Surrogate-model predictions

estimated hybrid DFT (HSE06) predicts that a defect pair of an interstitial Li atom and an interstitial Co atom (Li_i–Co_i) in monoclinic HfO2 [P21/c, no. 14] has a binding energy (positive if they attract) (Co_i(-1) + Li_i(-1) → Co_i–Li_i(-2)) of 0.25 eV.
ML-predicted hybrid DFT (HSE06) predicts that a defect pair of Zn at the Ga position and Y at the Ga position (ZnGa–YGa) in ZB GaAs has a binding energy (positive if they attract) (Y_Ga(0) + Zn_Ga(-1) → Y_Ga–Zn_Ga(-1)) of 0.03 eV.
ML-estimated hybrid DFT (HSE06) gives a defect pair of an interstitial Mn atom and S at the Si position (Mn_i–S_Si) in 4H-SiC [P63mc, no. 186] a binding energy (positive if they attract) (S_Si(0) + Mn_i(0) → S_Si–Mn_i(0)) of 1.45 eV.
ML-estimated hybrid DFT (HSE06) predicts that S on O's site next to Sb on Zr's site in monoclinic ZrO2 [P21/c] has a binding energy (positive if they attract) (S_O(+6) + Sb_Zr(+1) → S_O–Sb_Zr(+7)) of -1.09 eV.